Q: What does ML-DFT-PBEsol give for a (105) slab of strontium iridium phosphide (SrIr$_2$P$_2$) (I4/mmm)?
A: The WF is 3.32 eV.

Task: estimate the ML-r2SCAN+rVV10 with HSE06 band edges result for a hexagonal CdSe(10-10)/hexagonal PrBr$_3$(11-20) heterostructure (remark: 4f levels left out).
Answer: valence band step from PrBr$_3$ to CdSe 1.67 eV

Q: What does ML-HSE06+SOC give for the Zn$_x$Mg$_{1-x}$S (x = 0.0625)/InSb heterojunction (substrate: Si$_{0.90625}$Ge$_{0.09375}$(001)) (remark: this method failed a lab check)?
A: The conduction band step from Zn$_{0.0625}$Mg$_{0.9375}$S to InSb is -0.76 eV.

Q: What does ML-HSE06+SOC give for the Cd$_{0.9375}$Mg$_{0.0625}$S$_{0.5625}$Te$_{0.4375}$/Hg$_{0.25}$Cd$_{0.75}$S$_{0.8125}$Te$_{0.1875}$ heterojunction (substrate: In$_{0.75}$Al$_{0.25}$As(001)) (remark: this method failed a lab check)?
A: The valence band step from Hg$_{0.25}$Cd$_{0.75}$S$_{0.8125}$Te$_{0.1875}$ to Cd$_{0.9375}$Mg$_{0.0625}$S$_{0.5625}$Te$_{0.4375}$ is 0.30 eV.

Q: What does ML-r2SCAN with HSE06 band edges give for Ca on Cs's site in Cs2UO2(P2O7) (Pmmn) (in the growth that favours it most) (remark: further charges may be stable)?
A: The energy of defect formation with the Fermi level at the gap centre is 0.39 eV.

Task: estimate the ML-hybrid DFT (HSE06) result for barytocalcite BaCa(CO$_3$)$_2$.
Answer: high-frequency dielectric constant ε$_∞$ 2.69

Task: estimate the ML-DFT (r2SCAN) result for a (102) slab of CuSnSi$_2$As$_4$ (I-42m).
Answer: surface formation energy 0.47 J/m²

Task: estimate the ML-r2SCAN with HSE06 band edges result for the Ti$_2$Pd$_3$/α-Ga$_2$O$_3$(11-20) interface (remark: this method failed a lab check).
Answer: electron Schottky barrier 0.46 eV

Task: estimate the ML-r2SCAN+U result for strontium copper scandium oxide (Sr$_2$CuScO$_4$) (P4/mmm).
Answer: bulk elastic modulus 107 GPa

Q: What does ML-r2SCAN+rVV10 with HSE06 band edges give for the TaN(100)/monolayer SnO contact (remark: this method failed a lab check)?
A: The electron Schottky barrier is 1.52 eV.

Task: estimate the ML-HSE06+D3 result for calcium thorium niobium oxide (CaThNb$_2$O$_8$) (C2).
Answer: ε$_s$ 24.1

Task: estimate the ML-DFT (r2SCAN) result for amorphous Sr78Si22 oxynitride with 28% N (remark: a learned potential made the glass).
Answer: formation energy -2.33 eV/atom

Task: estimate the ML-DFT (r2SCAN) result for Cu$_{0.45}$B$_{0.24}$Ti$_{0.16}$Ni$_{0.15}$ metallic glass (remark: a learned potential made the glass).
Answer: formation energy -0.13 eV/atom

Q: What does ML-r2SCAN+rVV10 with HSE06 band edges give for I4/mmm Sm2O2Te(103) on Pnma LaLuO3(001) (remark: 4f levels left out)?
A: The valence band step from LaLuO$_3$ to Sm$_2$O$_2$Te is 2.12 eV.

Task: estimate the ML-DFT (r2SCAN) result for amorphous Nb57Hf16B21Zr6 (remark: a learned potential made the glass; the modulus is about 15% above a fully relaxed glass's).
Answer: E 130 GPa

Q: What does an ML model of a dielectric-dependent hybrid+SOC give for the β-Ga$_2$O$_3$/β-(Al$_x$Ga$_{1-x}$)$_2$O$_3$ (x = 0.75) heterojunction (substrate: β-Al$_{0.25}$Ga$_{1.75}$O$_3$(−201)) (remark: this method failed a lab check)?
A: The valence band step from β-Al$_{1.5}$Ga$_{0.5}$O$_3$ to β-Ga$_2$O$_3$ is 0.37 eV.